| Crystal | Space group | Method | High-frequency polarizability α∞ [Å³ per formula unit] |
|---|---|---|---|
| NdAlO3 | R-3c | ML-HSE | 6.50 |
| orthorhombic Sr2In2O5 | Ima2 | ML-r²SCAN | 16.4 |
| tetragonal Na8GeSb4 | I-4m2 | ML-r²SCAN and r²SCAN+rVV10 | 60.2 |
| TlNbO2Cl2 | Fd-3m | ML-HSE | 16.4 |
| trigonal MgSc2HfTe6 | P-31c | ML-HSE | 52.2 |
| orthorhombic Cs2CaI4 | Pnma | ML-r²SCAN and r²SCAN+rVV10 | 32.1 |
| orthorhombic RuC4O4 | Ibam | ML-HSE | 15.3 |
| Sr2ZnAsP | Cmc21 | ML-HSE | 21.8 |
| orthorhombic BaAl2Te2S2 | Cccm | ML-r²SCAN and r²SCAN+rVV10 | 29.5 |
| monoclinic Mg2Ge3O8 | C2/m | ML-HSE | 13.6 |
| monoclinic CeSn2O6 | C2/m | ML-HSE | 15.1 |
| FrNb(PO4)2 | C2/m | ML-HSE | 18.7 |
| monoclinic MnAlSeS | Cc | ML-r²SCAN | 14.1 |
| HfRuSeSO2 | I4/mmm | ML-r²SCAN and r²SCAN+rVV10 | 16.2 |
| monoclinic Ge3WN6 | P21 | ML-r²SCAN | 20.5 |
| cubic Lu3Al5O12 | Ia-3d | ML-r²SCAN | 22.6 |